| compound | symmetry | case | method | remark | transition level above valence band (0/-1) [eV] |
|---|---|---|---|---|---|
| Cs<sub>2</sub>KNp<sub>3</sub>O<sub>12</sub> | No. 166 | O-site vacancy | ML-r2SCAN with HSE06 band edges | further charges may be stable | 2.29 |
| Ca<sub>2</sub>GeO<sub>4</sub> | No. 55 | O-site As | ML-hybrid DFT (HSE06) | further charges may be stable | 2.94 |
| Mg2SnSiP4 | I-4 | O on P's site | ML-r2SCAN with HSE06 band edges | further charges may be stable | 1.29 |
| CrN<sub>3</sub>Sr<sub>2</sub> | No. 2 | N-site P | ML-r2SCAN with HSE06 band edges | further charges may be stable | 1.68 |